Estimates for ideal, clean interfaces

Ag(111) (Fm-3m) on top of ZrSe<sub>2</sub>(0001) (P-3m1) was studied in ML-r²SCAN+rVV10 (remark: this method failed a lab check: work of separation), where its work of separation equals 0.81 J/m².
RbGeI<sub>3</sub>(100) (Pm-3m) on top of InP(100) (F-43m) was studied in ML-r²SCAN+rVV10, where its work of separation equals 0.7 J/m².
CoPt(001) (P4/mmm) on top of Si(111) (Fd-3m) was studied in ML-r²SCAN+rVV10 (remark: this method failed a lab check: work of separation), where its work of separation equals 4.73 J/m².
Within ML-r²SCAN+rVV10, WSe<sub>2</sub>(0001) (P6<sub>3</sub>/mmc) on top of Sr<sub>2</sub>NBr(10-14) (R-3m) is found to have a work of separation of 0.48 J/m².
FeB(210) (Pnma) on top of MgS(100) (Fm-3m) was studied in ML-r²SCAN+rVV10 (remark: this method failed a lab check: work of separation), where its work of separation equals 0.66 J/m².
Fm-3m AcH2(110) on I-42d MgGeP2(100) was studied in ML-r²SCAN+rVV10 (remark: this method failed a lab check: work of separation), where its work of separation equals 1.82 J/m².
P213 CoSi(110) on Pm-3m TmIn3(110) was studied in ML-r²SCAN+rVV10, where its work of separation equals 2.69 J/m².
Ag(111) (Fm-3m) on top of ZrSi<sub>2</sub>(001) (Cmcm) was studied in ML-r²SCAN+rVV10, where its work of separation equals 1.99 J/m².
Within ML-r²SCAN+rVV10, BaNbO<sub>3</sub>(100) (Pm-3m) on top of NbP(101) (I4<sub>1</sub>md) is found to have a work of separation of 2.08 J/m².
Ge(111) (Fd-3m) on top of RbSmO<sub>2</sub>(10-11) (R-3m) was studied in ML-r²SCAN+rVV10, where its work of separation equals 0.76 J/m².
CsPbBr<sub>3</sub>(110) (Pm-3m) on top of Al<sub>2</sub>O<sub>3</sub>(100) (C2/m) was studied in ML-r²SCAN+rVV10, where its work of separation equals 0.27 J/m².
a film of CoAl(110) on VSi-terminated V<sub>3</sub>Si(001) was studied in ML-r²SCAN+rVV10 (remark: this method has passed no lab check, and failed one on pairs that react), where its work of separation equals 4.36 J/m².
Within ML-r²SCAN+rVV10, YB<sub>2</sub>(10-10) (P6/mmm) on top of Gd<sub>2</sub>BiO<sub>2</sub>(001) (I4/mmm) is found to have a work of separation of 3.14 J/m².
PrCd(111) (Pm-3m) on top of Y<sub>2</sub>C(0001) (R-3m) was studied in ML-r²SCAN+rVV10, where its work of separation equals 1.71 J/m².
TmN(100) (Fm-3m) on top of La<sub>2</sub>Sn<sub>2</sub>O<sub>7</sub>(100) (Fd-3m) was studied in ML-r²SCAN+rVV10, where its work of separation equals 1.13 J/m².
Within ML-r²SCAN+rVV10, Ni<sub>3</sub>Se<sub>2</sub>(01-12) (R32) on top of InAs(100) (F-43m) (remark: this method failed a lab check: work of separation) is found to have a work of separation of 1.61 J/m².
a film of Al(001) on Ta-terminated tungsten carbide-type TaN(10−11) was studied in ML-r²SCAN+rVV10 (remark: this method has passed no lab check, and failed one on pairs that react), where its work of separation equals 3.54 J/m².
a film of Ir(111) on rutile-type GeO<sub>2</sub>(110) was studied in ML-r²SCAN+rVV10 (remark: this method failed a lab check: a work of adhesion's change between two substrates), where its work of separation equals 1.25 J/m².
CdSnP<sub>2</sub>(101) (I-42d) on top of BaSnO<sub>3</sub>(110) (Pm-3m) was studied in ML-r²SCAN+rVV10, where its work of separation equals 1.19 J/m².
Within ML-r²SCAN+rVV10, NbP(001) (I4<sub>1</sub>md) on top of Ge(110) (Fd-3m) (remark: this method failed a lab check: work of separation) is found to have a work of separation of 3.42 J/m².
Within ML-r²SCAN+rVV10, Fm-3m VH2(110) on Fddd Sc2Te3(001) (remark: this method failed a lab check: work of separation) is found to have a work of separation of 1.25 J/m².
NbGe<sub>2</sub>(10-10) (P6<sub>2</sub>22) on top of Cr(110) (Im-3m) was studied in ML-r²SCAN+rVV10, where its work of separation equals 3.41 J/m².
Within ML-r²SCAN+rVV10, TaIr<sub>3</sub>(100) (Pm-3m) on top of Ta<sub>2</sub>B(001) (I4/mcm) is found to have a work of separation of 6.72 J/m².
Within ML-r²SCAN+rVV10, Co(10-10) (P6<sub>3</sub>/mmc) on top of FeSe<sub>2</sub>(001) (Pnnm) (remark: this method failed a lab check: work of separation) is found to have a work of separation of 2.43 J/m².
Within ML-r²SCAN+rVV10, Fm-3m Pt(100) on Fd-3m LiGa(100) is found to have a work of separation of 4.27 J/m².
Within ML-r²SCAN+rVV10, Ta(110) (Im-3m) on top of ScVO<sub>4</sub>(101) (I4<sub>1</sub>/amd) (remark: this method failed a lab check: work of separation) is found to have a work of separation of 2.57 J/m².
Ti<sub>3</sub>SiC<sub>2</sub>(0001) (P6<sub>3</sub>/mmc) on top of SiGe(110) (F-43m) was studied in ML-r²SCAN+rVV10 (remark: this method failed a lab check: work of separation), where its work of separation equals 3.88 J/m².
B<sub>6</sub>O(01-12) (R-3m) on top of BaO<sub>2</sub>(001) (I4/mmm) was studied in ML-r²SCAN+rVV10, where its work of separation equals 3.2 J/m².
Within ML-r²SCAN+rVV10, NdZn(110) (Pm-3m) on top of TiN(100) (Fm-3m) is found to have a work of separation of 1.67 J/m².
Within ML-r²SCAN+rVV10, GdScO<sub>3</sub>(001) (Pnma) on top of ZnF<sub>2</sub>(100) (P4<sub>2</sub>/mnm) is found to have a work of separation of 2.3 J/m².
Within ML-r²SCAN+rVV10, WSi<sub>2</sub>(110) (I4/mmm) on top of ZrB<sub>12</sub>(111) (Fm-3m) is found to have a work of separation of 4.09 J/m².
Within ML-r²SCAN+rVV10, Pt<sub>2</sub>Si(112) (I4/mmm) on top of GaP(100) (F-43m) (remark: this method failed a lab check: work of separation) is found to have a work of separation of 1.89 J/m².